Estimated by a model fitted to DFT

{"formula": "monoclinic Ga2O3", "case": "chromium at an interstitial site neighboring silicon on the gallium site", "xc": "surrogate HSE06", "remark": "shallow levels aren't counted", "trap level Et − Ev (+2/+1) [eV]": 3.34}
{"formula": "ceria (CeO2)", "sg": "Fm-3m", "case": "germanium on the cerium site neighboring germanium on the cerium site", "xc": "estimated HSE06", "E_bind for (Ge_Ce-Ge_Ce)′′′′ from Ge_Ce′′ + Ge_Ce′′ (isolated defects minus complex) [eV]": -0.17}
{"formula": "3C-SiC", "case": "chlorine on the carbon site neighboring aluminum on the silicon site", "xc": "estimated HSE06", "E_bind for (Al_Si-Cl_C)^× from Al_Si′ + Cl_C^• (isolated defects minus complex) [eV]": 1.37}
{"formula": "cubic diamond (C)", "case": "substitutional rhenium neighboring substitutional aluminum", "xc": "estimated HSE06", "remark": "shallow levels aren't counted", "trap level Et − Ev (+1/0) [eV]": 3.5}
{"formula": "monoclinic ZrO2", "sg": "P21/c", "case": "Ga on Zr's site next to a vacancy of Zr", "xc": "ML-estimated HSE06", "E_bind for (Ga_Zr-Vac_Zr)′′′ from Ga_Zr′ + Vac_Zr′′ (isolated defects minus complex) [eV]": 0.52}
{"formula": "bixbyite Sc2O3", "case": "strontium on the scandium site neighboring arsenic on the scandium site", "xc": "estimated HSE06", "E_bind for (As_Sc-Sr_Sc)′ from As_Sc^× + Sr_Sc′ (isolated defects minus complex) [eV]": 0.34}
{"formula": "rutile GeO2", "sg": "P42/mnm", "case": "nitrogen at an interstitial site neighboring carbon at an interstitial site", "xc": "ML-HSE06", "E_bind for (C_i-N_i)^••••• from C_i^•••• + N_i^• (isolated defects minus complex) [eV]": -0.22}
{"formula": "Si", "case": "sodium at an interstitial site neighboring substitutional silver", "xc": "ML-predicted HSE06", "remark": "shallow levels aren't counted", "trap level Et − Ev (0/−1) [eV]": 0.77}